Machine-learning estimates for materials that may not exist (not calculations).

We ran ML-r2SCAN+rVV10 on La9Co2PN2 (Pc, No. 7) and found that its shear modulus G is 18.7 GPa. When LiSrAg2 (P63/mmc) is calculated with ML-DFT (PBEsol), the shear modulus G is 15.2 GPa. We ran ML-r2SCAN+U on Cu2CoSbO6 (P2_1, No. 4) and found that its shear modulus G is 72 GPa. When FeY(BO3)2 (P4_12_12, No. 92) is calculated with ML-r2SCAN+U, the shear modulus G is 83 GPa. When Co8Hg3OsS12 (P1, No. 1) is calculated with ML-r2SCAN meta-GGA, the shear modulus G is 24.4 GPa. We ran ML-r2SCAN meta-GGA on Na2MgMoO4 (P312, No. 149) and found that its shear modulus G is 72 GPa. We ran ML-r2SCAN+rVV10 on Gd4Mn2AlCoN4 (C2/m, No. 12) and found that its shear modulus G is 79 GPa. When BaZnCoF7 (P2_1/c, No. 14) is calculated with ML-r2SCAN+rVV10, the shear modulus G is 29.4 GPa. When K3SiF7 (P4/mbm, No. 127) is calculated with ML-r2SCAN meta-GGA, the shear modulus G is 18.5 GPa. When Na5NbWSe8 (C2) is calculated with ML-r2SCAN+rVV10, the shear modulus G is 8.9 GPa. When La8OIr24Ga15 (Cmm2) is calculated with ML-r2SCAN meta-GGA, the shear modulus G is 84 GPa. When Y7Cu16CoO32 (P1, No. 1) is calculated with ML-r2SCAN+U, the shear modulus G is 73 GPa. When Ag3CuIn4Te8 (P-1, No. 2) is calculated with ML-r2SCAN+rVV10, the shear modulus G is 14.7 GPa. We ran ML-r2SCAN+rVV10 on Rh2Si2Se (Pbcn, No. 60) and found that its shear modulus G is 86 GPa. We ran ML-r2SCAN meta-GGA on ScTaC (R-3m, No. 166) and found that its shear modulus G is 61 GPa. When FeCoPd (P4mm, No. 99) is calculated with ML-DFT (PBEsol), the shear modulus G is 79 GPa.